intermetallic La$_{2}$AgIn$_{3}$Co$_{4}$ in P$\bar{4}$m2, #115 was studied in ML-r2SCAN meta-GGA, where its minimum plasma energy ħω_p equals 1.62 eV.
TiPd9Te2 in P4/mmm was studied in ML-r2SCAN meta-GGA, where its minimum plasma energy ħω_p equals 2.41 eV.
La3Co2Ga9 in Immm was studied in ML-r2SCAN meta-GGA, where its minimum plasma energy ħω_p equals 1.73 eV.
Within ML-r2SCAN meta-GGA, La$_{3}$Pt$_{4}$B$_{2}$Si$_{2}$ in I4/mmm, #139 is found to have a minimum plasma energy ħω_p of 2.10 eV.
Within ML-r2SCAN meta-GGA, the zinc manganese indium carbide ZnMn$_{2}$InC in Cmcm, #63 is found to have a minimum plasma energy ħω_p of 1.85 eV.
the lanthanum iron silicide La$_{2}$FeSi$_{3}$ in P6/mmm, #191 was studied in ML-r2SCAN meta-GGA, where its minimum plasma energy ħω_p equals 1.67 eV.
Within ML-r2SCAN meta-GGA, the hafnium mercury carbide Hf$_{3}$HgC$_{2}$ in P6$_{3}$/mmc, #194 is found to have a minimum plasma energy ħω_p of 2.27 eV.
Within ML-r2SCAN meta-GGA, intermetallic La$_{2}$NbAg$_{5}$ in I4/mmm, #139 is found to have a minimum plasma energy ħω_p of 2.49 eV.
the strontium copper arsenide SrCu$_{4}$As$_{3}$ in P4/mmm, #123 was studied in ML-r2SCAN meta-GGA, where its minimum plasma energy ħω_p equals 3.80 eV.
Within ML-r2SCAN meta-GGA, V$_{4}$Ga$_{2}$Co$_{3}$GeC$_{3}$ in P$\bar{6}$m2, #187 is found to have a minimum plasma energy ħω_p of 1.27 eV.
intermetallic Mg$_{3}$Sc$_{7}$CoPt in Cmcm, #63 was studied in ML-r2SCAN meta-GGA, where its minimum plasma energy ħω_p equals 1.47 eV.
YAuOIn$_{2}$ in I$\bar{4}$m2, #119 was studied in ML-r2SCAN meta-GGA, where its minimum plasma energy ħω_p equals 2.84 eV.
YHo$_{3}$Sc$_{3}$GaSe$_{6}$ in R3m, #160 was studied in ML-r2SCAN meta-GGA, where its minimum plasma energy ħω_p equals 3.19 eV.
intermetallic AgIn$_{3}$Bi$_{2}$ in Cmcm, #63 was studied in ML-r2SCAN+rVV10, where its minimum plasma energy ħω_p equals 4.20 eV.
intermetallic IrCr$_{6}$W in Amm2, #38 was studied in ML-r2SCAN meta-GGA, where its minimum plasma energy ħω_p equals 2.29 eV.
TiPtP2 in Cmcm was studied in ML-r2SCAN meta-GGA, where its minimum plasma energy ħω_p equals 2.73 eV.